Estimated by a model fitted to DFT

zinc-blende ZnSe (F-43m), substitutional Lu impurity at the Zn site complexed with a substitutional Ba impurity at the Zn site (Lu_Zn–Ba_Zn) by estimated HSE06 hybrid DFT → association energy ((Ba_Zn–Lu_Zn)^{+} from Ba_Zn^{0} + Lu_Zn^{+}, energy cost of separating the pair) 0.02 eV
InGaZnO4 (P2/m), N on O's site next to Zn on Ga's site, an ordered alloy by ML-predicted HSE06 hybrid DFT (remark: shallow levels aren't counted) → (-/2-) defect level above the top of the valence band 2.81 eV
4H-SiC (P63mc), I_i migration, +1 charge state by ML-predicted r2SCAN meta-GGA → migration barrier 1.83 eV
hexagonal La2O3 (P-3m1), vacancy of O next to interstitial Cl by ML-HSE06 hybrid DFT → association energy (neutral pair from neutral constituents, energy cost of separating the pair) 2.31 eV
diamond-cubic Ge (Fd-3m), Bi on Ge's site next to interstitial Li by estimated HSE06 hybrid DFT → association energy ((Bi_Ge–Li_i)^{0} from Bi_Ge^{+} + Li_i^{+} + 2 e⁻, energy cost of separating the pair) 0.06 eV
CuAu-I ordered InGaAs2 (P-4m2), vacancy of As next to a vacancy of As, an ordered alloy by surrogate HSE06 hybrid DFT → association energy (neutral pair from neutral constituents, energy cost of separating the pair) 0.23 eV
α-quartz SiO2 (P3221), interstitial H complexed with a substitutional Br impurity at the O site (H_i–Br_O) by estimated HSE06 hybrid DFT (remark: shallow levels aren't counted) → (0/2-) defect level above the top of the valence band 7.28 eV
Cu2O (Pn-3m), Hf migration by the interstitial mechanism, cuprite, charge +2 by ML-estimated HSE06 hybrid DFT → migration barrier 1.03 eV
wurtzite zinc oxide (P63mc, No. 186), B on the Zn site complexed with Si on the O site by ML-HSE06 hybrid DFT → association energy ((B_Zn–Si_O)^{3+} from B_Zn^{+} + Si_O^{2+}, energy cost of separating the pair) 0.61 eV
zinc-blende GaP (F-43m), interstitial H next to interstitial K by ML-predicted HSE06 hybrid DFT → association energy ((H_i–K_i)^{2+} from H_i^{+} + K_i^{+}, energy cost of separating the pair) -0.15 eV
θ-Al2O3 (C2/m), Sc_i migration, +3 charge state by surrogate r2SCAN meta-GGA → migration barrier 1.12 eV
2H-WSe2, substitutional Te impurity at the Se site complexed with a substitutional Sn impurity at the W site (Te_Se–Sn_W) by ML-HSE06 hybrid DFT → association energy ((Sn_W–Te_Se)^{0} from Sn_W^{0} + Te_Se^{0}, energy cost of separating the pair) -0.07 eV
hexagonal GaN, interstitial C complexed with a substitutional As impurity at the N site (C_i–As_N) by estimated HSE06 hybrid DFT (remark: shallow levels aren't counted) → (+/0) defect level above the top of the valence band 1.99 eV
β-Ga2O3 (C2/m), interstitial Cu complexed with a substitutional As impurity at the O site (Cu_i–As_O) by ML-HSE06 hybrid DFT → association energy ((As_O–Cu_i)^{+} from As_O^{0} + Cu_i^{+}, energy cost of separating the pair) 0.7 eV
monoclinic ZrO2 (P21/c), interstitial H complexed with a substitutional Li impurity at the Zr site (H_i–Li_Zr) by estimated HSE06 hybrid DFT → association energy ((Li_Zr–H_i)^{4-} from Li_Zr^{3-} + H_i^{-}, energy cost of separating the pair) -0.26 eV
monoclinic ordered Hf0.5Zr0.5O2 (Pc), Zr antisite on the O site complexed with a substitutional Re impurity at the Hf site (Zr_O–Re_Hf), an ordered alloy by ML-estimated HSE06 hybrid DFT → association energy (E_F = E_v + E_g/2, energy cost of separating the pair) 0.77 eV
o-HfO2 (Pca21), substitutional Si impurity at the Hf site complexed with a substitutional Lu impurity at the Hf site (Si_Hf–Lu_Hf) by surrogate HSE06 hybrid DFT → association energy ((Lu_Hf–Si_Hf)^{3-} from Lu_Hf^{-} + Si_Hf^{2-}, energy cost of separating the pair) -0.1 eV
bixbyite Y2O3 (Ia-3), Cl_i migration, -1 charge state by ML-r2SCAN meta-GGA → migration barrier 1.66 eV
zinc-blende InP (F-43m), Cd on In's site next to F on P's site by ML-predicted HSE06 hybrid DFT (remark: shallow levels aren't counted) → (+/-) defect level below the bottom of the conduction band 0.04 eV
anatase TiO2 (I41/amd), interstitial K complexed with a substitutional C impurity at the Ti site (K_i–C_Ti) by surrogate HSE06 hybrid DFT (remark: shallow levels aren't counted) → (2+/+) defect level above the top of the valence band 0.71 eV
β-Si3N4 (P63/m), interstitial Li complexed with the Si vacancy (Li_i–V_Si) by estimated HSE06 hybrid DFT → association energy ((V_Si–Li_i)^{3-} from V_Si^{4-} + Li_i^{+}, energy cost of separating the pair) 5.13 eV
rhombohedral perovskite LaAlO3, substitutional W impurity at the La site complexed with a substitutional Sr impurity at the La site (W_La–Sr_La) by ML-estimated HSE06 hybrid DFT (remark: shallow levels aren't counted) → (-/2-) defect level above the top of the valence band 4.91 eV
α-quartz GeO2, substitutional Zn impurity at the Ge site complexed with a substitutional La impurity at the Ge site (Zn_Ge–La_Ge) by estimated HSE06 hybrid DFT → association energy ((La_Ge–Zn_Ge)^{+} from La_Ge^{+} + Zn_Ge^{0}, energy cost of separating the pair) 2.22 eV
diamond cubic Si, interstitial Cl complexed with a substitutional Bi impurity (Cl_i–Bi_Si) by ML-predicted HSE06 hybrid DFT (remark: shallow levels aren't counted) → (2+/0) defect level above the top of the valence band 0.61 eV